Cs$_2$HgSnS$_4$ (P2$_1$/c) | ML-r2SCAN+rVV10, quasi-harmonic to first order | r²SCAN orientation-averaged coefficient of linear thermal expansion at 300 K: 27.6 10⁻⁶/K
MnPd$_3$Al (Cmcm) | ML-r2SCAN, quasi-harmonic to first order | r²SCAN orientation-averaged coefficient of linear thermal expansion at 300 K: 12.8 10⁻⁶/K
C$_{17}$H$_{13}$NO$_4$ (P2$_1$) | ML-r2SCAN, quasi-harmonic to first order | r²SCAN orientation-averaged coefficient of linear thermal expansion at 300 K: 21.0 10⁻⁶/K
Er3S4 (I-43d) | ML-r2SCAN, quasi-harmonic to first order | r²SCAN orientation-averaged coefficient of linear thermal expansion at 300 K: 18.7 10⁻⁶/K
Hf$_{21}$FeReNi$_{30}$ (Cmce) | ML-r2SCAN, quasi-harmonic to first order | r²SCAN orientation-averaged coefficient of linear thermal expansion at 300 K: 8.9 10⁻⁶/K
ScCu$_2$ (Fd$\bar{3}$m) | ML-r2SCAN, quasi-harmonic to first order | r²SCAN orientation-averaged coefficient of linear thermal expansion at 300 K: 13.7 10⁻⁶/K
AsPSe$_3$ (Pnn2) | ML-r2SCAN meta-GGA | direction-averaged coefficient of linear thermal expansion (CLTE) at 300 K: 17.9 10⁻⁶/K
MgScZrN$_3$ (I4/mcm) | ML-r2SCAN meta-GGA | direction-averaged coefficient of linear thermal expansion (CLTE) at 300 K: 9.4 10⁻⁶/K
Y$_2$Ho$_3$Sc$_3$C$_6$ (P$\bar{1}$) | ML-r2SCAN, quasi-harmonic to first order | r²SCAN orientation-averaged coefficient of linear thermal expansion at 300 K: 7.1 10⁻⁶/K
La$_3$Cu$_3$Bi$_4$ (I$\bar{4}$3d) | ML-r2SCAN+rVV10 | direction-averaged coefficient of linear thermal expansion (CLTE) at 300 K: 13.4 10⁻⁶/K
MnFe2Rh (I-4m2) | ML-r2SCAN, quasi-harmonic to first order | r²SCAN orientation-averaged coefficient of linear thermal expansion at 300 K: 11.6 10⁻⁶/K
Ga$_2$NP (P$\bar{4}$m2) | ML-r2SCAN meta-GGA | direction-averaged coefficient of linear thermal expansion (CLTE) at 300 K: 5.0 10⁻⁶/K
YGaO3 (R-3c) | ML-r2SCAN, quasi-harmonic to first order | r²SCAN orientation-averaged coefficient of linear thermal expansion at 300 K: 9.0 10⁻⁶/K
gamma-tantalum oxynitride | ML-r2SCAN, quasi-harmonic to first order | r²SCAN orientation-averaged coefficient of linear thermal expansion at 300 K: 2.1 10⁻⁶/K
tetragonal Ni9NdSi2 (I4_1/amd) | ML-r2SCAN meta-GGA | direction-averaged coefficient of linear thermal expansion (CLTE) at 300 K: 10.5 10⁻⁶/K
BaGdZn$_2$Ge$_2$ (P6$_3$/mmc) | ML-r2SCAN, quasi-harmonic to first order | r²SCAN orientation-averaged coefficient of linear thermal expansion at 300 K: 13.3 10⁻⁶/K
LiNi$_3$O$_4$ (Pm$\bar{3}$m) | ML-r2SCAN, quasi-harmonic to first order | r²SCAN orientation-averaged coefficient of linear thermal expansion at 300 K: 10.4 10⁻⁶/K
MnAl$_{16}$Co$_3$Sb$_{16}$ (I$\bar{4}$3m) | ML-r2SCAN, quasi-harmonic to first order | r²SCAN orientation-averaged coefficient of linear thermal expansion at 300 K: 6.1 10⁻⁶/K
Ti$_{48}$AlIn$_3$Bi$_3$Sb$_9$ (Amm2) | ML-r2SCAN meta-GGA | direction-averaged coefficient of linear thermal expansion (CLTE) at 300 K: 9.6 10⁻⁶/K
Ba6Mg2Zn2Pt (P-31c) | ML-r2SCAN meta-GGA | direction-averaged coefficient of linear thermal expansion (CLTE) at 300 K: 19.2 10⁻⁶/K
Ta$_3$Nb$_3$Cu$_6$S$_{17}$ (I$\bar{4}$2m) | ML-r2SCAN, quasi-harmonic to first order | r²SCAN orientation-averaged coefficient of linear thermal expansion at 300 K: 11.5 10⁻⁶/K
Ca$_2$LaPt$_2$ (P2$_1$/m) | ML-r2SCAN, quasi-harmonic to first order | r²SCAN orientation-averaged coefficient of linear thermal expansion at 300 K: 12.8 10⁻⁶/K
VMo$_{11}$ (Immm) | ML-r2SCAN, quasi-harmonic to first order | r²SCAN orientation-averaged coefficient of linear thermal expansion at 300 K: 5.4 10⁻⁶/K
BaSnGePd2 (Pmmm) | ML-r2SCAN meta-GGA | direction-averaged coefficient of linear thermal expansion (CLTE) at 300 K: 15.8 10⁻⁶/K
Sm2Au2Cd (P4/mbm) | ML-r2SCAN+rVV10, quasi-harmonic to first order | r²SCAN orientation-averaged coefficient of linear thermal expansion at 300 K: 13.4 10⁻⁶/K
Ti7TaN8 (Fm-3m) | ML-r2SCAN meta-GGA | direction-averaged coefficient of linear thermal expansion (CLTE) at 300 K: 7.5 10⁻⁶/K
MgCd3Te4 (Cmcm) | ML-r2SCAN+rVV10 | direction-averaged coefficient of linear thermal expansion (CLTE) at 300 K: 4.8 10⁻⁶/K
copper manganese tin sulfide (I$\bar{4}$2m) | ML-r2SCAN meta-GGA | direction-averaged coefficient of linear thermal expansion (CLTE) at 300 K: 8.7 10⁻⁶/K
BaIn$_6$Sb$_3$As$_3$ (Imm2) | ML-r2SCAN+rVV10 | direction-averaged coefficient of linear thermal expansion (CLTE) at 300 K: 7.6 10⁻⁶/K
GdAl$_3$O$_6$ (C2/m) | ML-r2SCAN, quasi-harmonic to first order | r²SCAN orientation-averaged coefficient of linear thermal expansion at 300 K: 4.2 10⁻⁶/K
phoenicochroite (lead chromate oxide) | ML-r2SCAN meta-GGA | direction-averaged coefficient of linear thermal expansion (CLTE) at 300 K: 16.3 10⁻⁶/K
Y$_9$Zr$_3$Cd$_4$N$_4$ (Pm$\bar{3}$m) | ML-r2SCAN, quasi-harmonic to first order | r²SCAN orientation-averaged coefficient of linear thermal expansion at 300 K: 8.5 10⁻⁶/K